Machine-learning estimates, not calculations

ML-predicted HSE predicts that a complex of a substitutional Hf impurity at the Zr site and a substitutional Sn impurity at the Zr site in m-ZrO₂ (remark: shallow levels aren't counted) has a (0/2-) defect level above the top of the valence band of 4.18 eV. ML-HSE predicts that a complex of a substitutional Be impurity at the Ga site and a vacant P site in zinc-blende GaP (remark: shallow levels aren't counted) has a (2+/0) defect level above the top of the valence band of 0.48 eV. ML-HSE gives a complex of a substitutional Be impurity at the Hf site and a substitutional N impurity at the O site in monoclinic HfO₂ (remark: shallow levels aren't counted) a (+/0) defect level above the top of the valence band of 2.57 eV. ML-estimated HSE predicts that a complex of a substitutional P impurity at the Zr site and a substitutional Zn impurity at the Zr site in HfZrO₄ (Pc, No. 7) (ordered alloy phase) (remark: shallow levels aren't counted) has a (2+/+) defect level above the top of the valence band of 0.53 eV. ML-predicted HSE predicts that a complex of a substitutional Te impurity at the S site and a substitutional Zr impurity at the Mo site in molybdenite (MoS₂) (P6₃/mmc, No. 194) (remark: shallow levels aren't counted) has a (-/2-) defect level above the top of the valence band of 0.45 eV. estimated HSE predicts that a complex of a Cu interstitial defect and a F interstitial in fluorite CaF₂ (remark: shallow levels aren't counted) has a (0/2-) defect level above the top of the valence band of 8.34 eV. ML-estimated HSE gives Cu on Hf's site next to F on O's site in HfSiO4 (I41/amd) (remark: shallow levels aren't counted) a (-/2-) defect level above the top of the valence band of 2.98 eV. ML-predicted HSE gives a complex of a substitutional Y impurity at the Si site and a N interstitial defect in low quartz (SiO₂) (remark: shallow levels aren't counted) a (-/2-) defect level above the top of the valence band of 5.36 eV.